# Predictions of a model fitted to DFT for real and hypothetical materials (not simulated directly)

Task: estimate the ML-r2SCAN+rVV10 result for TiK2P2 in Ibam.
Answer: m_h* 0.55 m_0

Task: estimate the ML model of a calculation of effective masses (r2SCAN on HSE06's structure, without spin-orbit coupling) result for Mg31CuO32 in Pm-3m.
Answer: mean hole effective mass m_h* 19.2 m_0

Q: What does ML-r2SCAN+rVV10 give for NpAg2Tl2Te4 in C2/m?
A: The m_h* is 0.77 m_0.

Task: estimate the ML-r2SCAN result for RuNb3P6O24 in R3.
Answer: m_h* 25.7 m_0

Q: What does ML-r2SCAN+rVV10 give for CsRb2Se4S2Br9 in Cmcm?
A: The m_h* is 1.85 m_0.

Q: What does ML-r2SCAN give for TiAgCsF6 in P312?
A: The m_h* is 48 m_0.

Task: estimate the ML-r2SCAN+rVV10 result for BiBaCsCl6 in P-31c.
Answer: m_h* 19.8 m_0

Q: What does ML-r2SCAN give for SmK2P2S7 in C2?
A: The m_h* is 1.95 m_0.

Task: estimate the ML-r2SCAN+rVV10 result for C2HO2Cl3 in Amm2.
Answer: m_h* 5.4 m_0

Task: estimate the ML-r2SCAN result for Sr10Pr5Te2Ru3O30 in Fm-3m.
Answer: m_h* 6.1 m_0

Q: What does ML-r2SCAN give for CdCuKS2 in Cmme?
A: The m_h* is 1.17 m_0.

Task: estimate the ML-r2SCAN result for IrYLaO6 in P-31c.
Answer: m_h* 4.1 m_0